Predictions of a model fitted to DFT for possibly hypothetical materials

Y3Au2/In2AsP(110) by ML-r²SCAN → interfacial energy γ -1.57 J/m^2
HfSe2(10-10) (No. 189) by ML-r²SCAN → VBM depth below vacuum 5.91 eV
La3ZnAlS7 (No. 173), substitutional zirconium on the lanthanum site (ZrLa) by ML-r2SCAN with HSE06 band edges (remark: further charges may be stable) → trap level Et − Ev (+1/0) 2.30 eV
In (No. 139), dilute-limit P incorporation by ML-r²SCAN → ΔH_sol (elemental solute reference) 0.86 eV
amorphous Si79Mg12Fe9 oxynitride with 12% N by ML-r2SCAN with HSE06's shift (remark: a learned potential made the glass; this method failed a lab check) → estimated optical band gap (Tauc) 4.97 eV
Ta2CAl2 (P-3m1), (0001) surface by ML-r²SCAN → work function Φ 4.30 eV
In5AuIClF (No. 187) by ML-r²SCAN → ħω_p 3.35 eV
TiAl(101) on Si2N2O(010) (sinoite structure) by ML-r2SCAN+rVV10 (remark: this method failed a lab check) → W_sep 2.62 J/m^2
Zn2SnS4 (No. 121), 300 K by ML-r²SCAN → monoisotopic lattice thermal conductivity 10.6 W m-1 K-1
K2CaZrTe4 (No. 10), 300 K by ML-r²SCAN → monoisotopic lattice thermal conductivity 1.48 W m-1 K-1
CSi4O10 (P-1), (01-2) surface by ML-r²SCAN → VBM depth below vacuum 7.65 eV
Y2ZnGa3Pd24Au6 (No. 1) by ML-r²SCAN → bulk modulus B 159 GPa